Throughout this document, values are a machine-learned model's estimates of what the named functional would produce, not calculations or measurements. Some random noise has been added.

The neutral complex binding energy for Ti on the Si sublattice directly beside a single Re atom replacing Si in 3C-SiC, according to surrogate HSE06, is 0.60 eV.
The surrogate HSE06 value of the binding energy (neutral pair relative to its separate neutral parts, positive if bound) for the Mn_i defect next to the Bi-on-O substitution in litharge-type SnO is 0.6 eV.
For a single B interstitial as a nearest neighbour of substitutional Sb on the Zr site in ZrO2 (P21/c), surrogate HSE06 gives the binding energy (energy released when two neutral defects form a neutral pair) as 1.4 eV.
Modelling one Re atom in place of a host Zn atom adjacent to a single Cl atom replacing O in wurtzite ZnO with surrogate HSE06, one finds that the association energy (energy released on pairing, with all species neutral) is 0.77 eV.
At the surrogate HSE06 level, the pairing energy (isolated neutral defects minus neutral pair, positive if bound) for InGaAs2 (P-4m2) containing the V_In defect and N on the As sublattice as nearest neighbours is 0.3 eV.
Entry for the O interstitial as a nearest neighbour of substitutional P on the Ga site in InGaZnO4 (remark: all defects neutral): surrogate HSE06 pairwise binding energy = about 2.67 eV.
We consider a defect pair in SiC (P63mc) with O occupying one C site next to a single Fe interstitial, for which the surrogate HSE06 binding energy (neutral pair relative to its separate neutral parts, positive if bound) is 2.4 eV.
